Properties predicted by machine learning for possibly hypothetical materials.

Calculations on the Ru-Rh-Ga compound RuRh₂Ga₄ (space group I4/mmm, No. 139) with ML-r2SCAN meta-GGA yield a unscreened plasma energy of free electrons of 4.5 eV.